Surrogate-model predictions

1. P-421c Pd4S(100) on P-43m Cu3VS4(110): ML-estimated r²SCAN+rVV10 (remark: this method failed a lab check: work of separation) ideal work of separation 1.77 J/m2